Predictions of a model fitted to DFT for possibly hypothetical materials (not simulated directly):

With ML-r2SCAN, we obtain for the (100) surface of YFe4Ni8 (I4/mmm) a work function Φ of 4.21 eV.
With ML-r2SCAN, we obtain for a (121)-oriented Sr2Pd3P3 surface (Immm, no. 71) a work function Φ of 3.59 eV.
With ML-r2SCAN, we obtain for a (130)-oriented MnCoIr5 surface (Cmcm, no. 63) a work function Φ of 5.03 eV.
With ML-r2SCAN, we obtain for the (10-1) surface of Ti3Nb4WC8 (P2/c) a work function Φ of 3.69 eV.